Approximate values: calculated results with some random noise added.

For the metastable Ec − ε(+/2+) of the complex formed by F at the N position and P at the N position in α-gallium nitride, approximate DFT-HSE06 yields 1.0 eV.
Entry for the complex formed by Si at the La position and a La vacancy in hexagonal lanthanum oxide (remark: Si_La–v_La can rearrange into a lower defect): approximate DFT-HSE06 metastable Ec − ε(3−/2−) = 0.19 eV.
Note that the approximate DFT-HSE06 metastable Ec − ε(0/+) for the complex formed by Si at the Ge position and an O vacancy in α-quartz germanium dioxide is 3.43 eV.
Density functional theory with approximate DFT-HSE06 puts the metastable Ec − ε(−/0) for the complex formed by Si at the Hf position and Sr at the Hf position in ferroelectric orthorhombic hafnium oxide (remark: the host may rearrange around Si_Hf–Sr_Hf(0)) at about 4.22 eV.
Next is the complex formed by C at the O position and interstitial Cu in monoclinic hafnium oxide (remark: the host may rearrange around C_O–Cu_i(+4); a level of C_O–Cu_i may be missing), where approximate DFT-HSE06 puts the metastable Ec − ε(3+/4+) at about 3.42 eV.
Entry for the complex formed by S at a substitutional site and interstitial F in alpha-germanium (remark: a level of S_Ge–F_i(0) may be missing): approximate DFT-HSE06 metastable Ec − ε(−/0) = 0.12 eV.
As for Cu on Ga's site next to Ga on As's site in zinc-blende GaAs (F-43m) (remark: Cu_Ga–Ga_As(+2) can rearrange into a lower defect; Cu_Ga–Ga_As can rearrange into a lower defect), the metastable Ec − ε(+/2+) with approximate DFT-HSE06 comes out at about 0.61 eV.
Q: What is the approximate DFT-HSE06 metastable Ec − ε(−/0) for interstitial H next to interstitial O in HfZrO4 (Pc, an ordered alloy)? A: 4.04 eV.
The metastable Ec − ε(−/0) obtained with approximate DFT-HSE06 for the complex formed by As at the N position and interstitial F in wurtzite gallium nitride (#186) (remark: As_N–F_i can rearrange into a lower defect) is 1.8 eV.
If approximate DFT-HSE06 is used for C on O's site next to Cl on O's site in β-Ga2O3 (C2/m), the resulting metastable Ec − ε(+/2+) is about 2.00 eV.
For the metastable Ec − ε(+/2+) of the complex formed by Al at the Zn position and Cl at the S position in zincblende zinc sulfide (remark: Al_Zn–Cl_S(+2) is lower with its parts further apart), approximate DFT-HSE06 yields 0.69 eV.
Approximate DFT-HSE06 metastable Ec − ε(+/2+) for Sn on Zn's site next to interstitial H in wurtzite ZnO (P63mc): 1.37 eV.
Here the metastable Ec − ε(2+/3+) for N on O's site in HfSiO4 (I41/amd) is given by approximate DFT-HSE06 as about 7.09 eV.
